Surrogate-model predictions

{"compound": "W5Si3(101) covered by InBi(102)", "method": "surrogate r2SCAN+rVV10", "ideal work of separation (W_sep) [J/m²]": 2.05}
{"compound": "CaF2(110) covered by HfSe3(001)", "method": "surrogate r2SCAN+rVV10", "ideal work of separation (W_sep) [J/m²]": 0.31}
{"compound": "NaLuS2(0001) covered by ε-GaSe(0001)", "method": "surrogate r2SCAN+rVV10", "ideal work of separation (W_sep) [J/m²]": 0.25}
{"compound": "MgSe2(100) covered by fcc Co(111)", "method": "surrogate r2SCAN+rVV10", "remark": "this method failed a lab check: work of separation", "ideal work of separation (W_sep) [J/m²]": 1.7}
{"compound": "P4/mmm SrNb4O6(001) on Fm-3m Au(110)", "method": "surrogate r2SCAN+rVV10", "ideal work of separation (W_sep) [J/m²]": 1.72}
{"compound": "Zr5Al3C(10-10) covered by Tc(10-10)", "method": "surrogate r2SCAN+rVV10", "ideal work of separation (W_sep) [J/m²]": 4.29}
{"compound": "ScNbO4(110) covered by HfMo2(100)", "method": "surrogate r2SCAN+rVV10", "remark": "this method failed a lab check: work of separation", "ideal work of separation (W_sep) [J/m²]": 2.38}
{"compound": "CaCd2As2(10-11) covered by IrSi(101)", "method": "surrogate r2SCAN+rVV10", "remark": "this method failed a lab check: work of separation", "ideal work of separation (W_sep) [J/m²]": 1.39}
{"compound": "Ta3N5(001) covered by ZrRh3(100)", "method": "surrogate r2SCAN+rVV10", "remark": "this method failed a lab check: work of separation", "ideal work of separation (W_sep) [J/m²]": 2.97}
{"compound": "NiSb2(110) covered by ThNi2(10-10)", "method": "surrogate r2SCAN+rVV10", "ideal work of separation (W_sep) [J/m²]": 3.67}
{"compound": "SmSI(0001) covered by PrMg(100)", "method": "surrogate r2SCAN+rVV10", "remark": "this method failed a lab check: work of separation", "ideal work of separation (W_sep) [J/m²]": 0.78}
{"compound": "ZnO2H2(010) covered by CaMg2Bi2(0001)", "method": "surrogate r2SCAN+rVV10", "ideal work of separation (W_sep) [J/m²]": 1.53}